Rough figures, taken from calculations and perturbed at random

Compound	System	Theory	Association energy (positive = bound) for neutral defects [eV]
GaN (gallium(III) nitride)	Si_{Ga}–Be_{Ga} center	approximate hybrid DFT (HSE06)	3.1